- Ba2Sr4ZrTiO10 (space group C2/c): ML-r2SCAN+rVV10 B$_{0}$ 111 GPa
- TiZn2Pt (space group P42/mmc): ML-r2SCAN B$_{0}$ 153 GPa
- Ca$_{2}$PdZn (space group R3m): ML-r2SCAN+rVV10 B$_{0}$ 32 GPa
- CaCrO$_{4}$·Y$_{2}$O (space group Pbca): ML-r2SCAN B$_{0}$ 132 GPa
- CsHf4Sn2Ge10Te2 (space group P-4m2): ML-r2SCAN+rVV10 B$_{0}$ 75 GPa
- La$_{2}$Pd$_{4}$NiCu (space group Cmmm): ML-r2SCAN B$_{0}$ 113 GPa
- BeAl2SiN4 (space group I-42m): ML-r2SCAN B$_{0}$ 219 GPa
- Zr$_{4}$ZnFe$_{2}$ (space group Cmcm): ML-r2SCAN+rVV10 B$_{0}$ 107 GPa
- La$_{4}$Sb$_{2}$AsTe (space group P2/m): ML-r2SCAN+rVV10 B$_{0}$ 62 GPa
- LaCu$_{4}$Cd (space group F$\bar{4}$3m): ML-r2SCAN B$_{0}$ 101 GPa
- ZrSc$_{2}$CrC$_{2}$N$_{2}$ (space group R$\bar{3}$m): ML-r2SCAN+rVV10 B$_{0}$ 226 GPa
- Mo$_{3}$GaSi$_{5}$ (space group C2): ML-r2SCAN B$_{0}$ 214 GPa
- La$_{3}$O$_{3}$Se (space group C2/m): ML-r2SCAN B$_{0}$ 85 GPa
- ThCo$_{2}$Al$_{10}$ (space group Cmcm): ML-r2SCAN B$_{0}$ 118 GPa
- BaCaPt$_{2}$C$_{2}$ (space group Pm): ML-r2SCAN B$_{0}$ 89 GPa
- Ba$_{8}$SrCa$_{3}$Zn$_{4}$ (space group R$\bar{3}$): ML-r2SCAN B$_{0}$ 13 GPa
- Ru$_{2}$O$_{3}$F$_{3}$ (space group R$\bar{3}$): ML-r2SCAN+U B$_{0}$ 66 GPa
- Ca$_{2}$RuIn (space group R$\bar{3}$m): ML-r2SCAN B$_{0}$ 41 GPa
- Fe15BO24 (space group R-3): ML-r2SCAN+U B$_{0}$ 196 GPa
- AcCaYBiO6 (space group P-1): ML-r2SCAN+rVV10 B$_{0}$ 131 GPa
- Zr$_{3}$Al$_{3}$Co$_{14}$NiPb$_{3}$ (space group P3m1): ML-r2SCAN B$_{0}$ 117 GPa
- NiSiTe (space group Pca2$_{1}$): ML-r2SCAN+D4 B$_{0}$ 109 GPa
- SrMgZn (space group P21/c): ML-r2SCAN B$_{0}$ 29 GPa
- Ba$_{6}$Zn$_{14}$Cu$_{5}$Pt$_{3}$ (space group C2): ML-r2SCAN+rVV10 B$_{0}$ 54 GPa